Learned estimates of DFT results for materials that may not exist (not calculations):

We ran ML-r2SCAN with hybrid band edges on AlPO$_{4}$/single-layer MoSe$_{2}$ (remark: a learned potential made the glass; this method failed a lab check) and found that its conduction band offset (insulator relative to the semiconductor) is 2.33 eV.
We ran ML-r2SCAN with hybrid band edges on Zr$_{0.7}$La$_{0.3}$O$_{1.59}$N$_{0.18}$/Si (remark: a learned potential made the glass; this method failed a lab check) and found that its conduction band offset (insulator relative to the semiconductor) is 1.28 eV.
We ran ML-r2SCAN with hybrid band edges on Sc$_{2}$O$_{3}$/single-layer MoSe$_{2}$ (remark: a learned potential made the glass; this method failed a lab check) and found that its conduction band offset (insulator relative to the semiconductor) is 2.36 eV.
We ran ML-r2SCAN with hybrid band edges on Al$_{2}$Mg$_{2}$O$_{5}$/single-layer MoSe$_{2}$ (remark: a learned potential made the glass; this method failed a lab check) and found that its conduction band offset (insulator relative to the semiconductor) is 2.39 eV.
We ran ML-r2SCAN with hybrid band edges on Y$_{0.6}$Al$_{0.4}$O$_{1.5}$/single-layer WSe$_{2}$ (remark: a learned potential made the glass; this method failed a lab check) and found that its conduction band offset (insulator relative to the semiconductor) is 2.44 eV.
We ran ML-r2SCAN with hybrid band edges on amorphous Zr0.9Mg0.1O1.9 on monolayer MoS2 (remark: a learned potential made the glass; this method failed a lab check) and found that its conduction band offset (insulator relative to the semiconductor) is 2.05 eV.
We ran ML-r2SCAN with hybrid band edges on Hf$_{0.8}$P$_{0.2}$O$_{2.1}$/SiGe$_{3}$ (remark: a learned potential made the glass; this method failed a lab check) and found that its conduction band offset (insulator relative to the semiconductor) is 2.71 eV.
When Lu$_{0.8}$Al$_{0.2}$O$_{1.5}$/4H-SiC is calculated with ML-r2SCAN with hybrid band edges (remark: a learned potential made the glass; this method failed a lab check), the conduction band offset (insulator relative to the semiconductor) is 0.32 eV.
We ran ML-r2SCAN with hybrid band edges, after melting in r2SCAN on Hf$_{0.6}$Al$_{0.4}$O$_{1.8}$/InGaP$_{2}$ (remark: this method failed a lab check) and found that its conduction band offset (insulator relative to the semiconductor) is 2.23 eV.
We ran ML-r2SCAN with hybrid band edges on amorphous Si0.6Ca0.4O1.6 on monolayer WS2 (remark: a learned potential made the glass; this method failed a lab check) and found that its conduction band offset (insulator relative to the semiconductor) is 2.75 eV.
We ran ML-r2SCAN with hybrid band edges on Si$_{0.8}$Sc$_{0.2}$O$_{1.38}$N$_{0.35}$/GaN (remark: a learned potential made the glass; this method failed a lab check) and found that its conduction band offset (insulator relative to the semiconductor) is 3.21 eV.
When amorphous Hf0.8Tm0.2O1.9 on GaN is calculated with ML-r2SCAN with hybrid band edges (remark: a learned potential made the glass; this method failed a lab check; 4f levels left out), the conduction band offset (insulator relative to the semiconductor) is 1.84 eV.
We ran ML-r2SCAN with hybrid band edges on La$_{2}$Hf$_{2}$O$_{7}$/4H-SiC (remark: a learned potential made the glass; this method failed a lab check) and found that its conduction band offset (insulator relative to the semiconductor) is 0.52 eV.
We ran ML-r2SCAN with hybrid band edges on Dy$_{0.8}$Ba$_{0.2}$O$_{1.4}$/GaN (remark: a learned potential made the glass; this method failed a lab check; 4f levels left out) and found that its conduction band offset (insulator relative to the semiconductor) is 1.35 eV.
When Dy$_{2}$O$_{3}$/InP is calculated with ML-r2SCAN with hybrid band edges (remark: a learned potential made the glass; this method failed a lab check; 4f levels left out), the conduction band offset (insulator relative to the semiconductor) is 2.18 eV.
We ran ML-r2SCAN with hybrid band edges on Y$_{2}$Zr$_{2}$O$_{7}$/single-layer MoS$_{2}$ (remark: a learned potential made the glass; this method failed a lab check) and found that its conduction band offset (insulator relative to the semiconductor) is 2.91 eV.
We ran ML-r2SCAN with hybrid band edges on La$_{2}$O$_{3}$/In$_{2}$AsP (remark: a learned potential made the glass; this method failed a lab check) and found that its conduction band offset (insulator relative to the semiconductor) is 2.87 eV.
We ran ML-r2SCAN with hybrid band edges on Al$_{0.8}$Si$_{0.2}$O$_{0.97}$N$_{0.42}$/GaN (remark: a learned potential made the glass; this method failed a lab check) and found that its conduction band offset (insulator relative to the semiconductor) is 2.40 eV.
We ran ML-r2SCAN with hybrid band edges on GaO$_{0.33}$N$_{0.78}$/SiGe (remark: a learned potential made the glass; this method failed a lab check) and found that its conduction band offset (insulator relative to the semiconductor) is -0.18 eV.
When amorphous BNbO4 on monolayer WS2 is calculated with ML-r2SCAN with hybrid band edges (remark: a learned potential made the glass; this method failed a lab check), the conduction band offset (insulator relative to the semiconductor) is 0.30 eV.
When La$_{0.6}$Zn$_{0.4}$O$_{1.3}$/single-layer WS$_{2}$ is calculated with ML-r2SCAN with hybrid band edges (remark: a learned potential made the glass; this method failed a lab check), the conduction band offset (insulator relative to the semiconductor) is 2.65 eV.
We ran ML-r2SCAN with hybrid band edges on Sr$_{0.8}$Ti$_{0.2}$O$_{1.2}$/GaN (remark: a learned potential made the glass; this method failed a lab check) and found that its conduction band offset (insulator relative to the semiconductor) is 1.54 eV.
We ran ML-r2SCAN with hybrid band edges on Sc$_{0.8}$Zr$_{0.2}$O$_{1.37}$N$_{0.15}$/GaN (remark: a learned potential made the glass; this method failed a lab check) and found that its conduction band offset (insulator relative to the semiconductor) is 1.43 eV.
We ran ML-r2SCAN with hybrid band edges on amorphous MgZrO3 on monolayer MoS2 (remark: a learned potential made the glass; this method failed a lab check) and found that its conduction band offset (insulator relative to the semiconductor) is 2.79 eV.
We ran ML-r2SCAN with hybrid band edges on TaGaO$_{4}$/4H-SiC (remark: a learned potential made the glass; this method failed a lab check) and found that its conduction band offset (insulator relative to the semiconductor) is 0.44 eV.
We ran ML-r2SCAN with hybrid band edges on Hf$_{0.8}$Ba$_{0.2}$O$_{1.8}$/GaN (remark: a learned potential made the glass; this method failed a lab check) and found that its conduction band offset (insulator relative to the semiconductor) is 1.99 eV.
We ran ML-r2SCAN with hybrid band edges on Hf$_{2}$Ga$_{2}$O$_{7}$/Si (remark: a learned potential made the glass; this method failed a lab check) and found that its conduction band offset (insulator relative to the semiconductor) is 0.74 eV.
We ran ML-r2SCAN with hybrid band edges on amorphous GeO2 on SiGe3 (remark: a learned potential made the glass; this method failed a lab check) and found that its conduction band offset (insulator relative to the semiconductor) is 1.12 eV.
We ran ML-r2SCAN with hybrid band edges on amorphous Si0.7La0.3O1.85 on 4H-SiC (remark: a learned potential made the glass; this method failed a lab check) and found that its conduction band offset (insulator relative to the semiconductor) is 2.34 eV.
When P$_{0.5}$Nd$_{0.5}$O$_{1.71}$N$_{0.19}$/4H-SiC is calculated with ML-r2SCAN with hybrid band edges (remark: a learned potential made the glass; this method failed a lab check; 4f levels left out), the conduction band offset (insulator relative to the semiconductor) is 2.27 eV.
We ran ML-r2SCAN with hybrid band edges on Sr$_{0.7}$La$_{0.3}$O$_{0.84}$N$_{0.21}$/4H-SiC (remark: a learned potential made the glass; this method failed a lab check) and found that its conduction band offset (insulator relative to the semiconductor) is -0.80 eV.
When Si$_{0.7}$Hf$_{0.3}$O$_{2}$/GaP is calculated with ML-r2SCAN with hybrid band edges (remark: a learned potential made the glass; this method failed a lab check), the conduction band offset (insulator relative to the semiconductor) is 2.80 eV.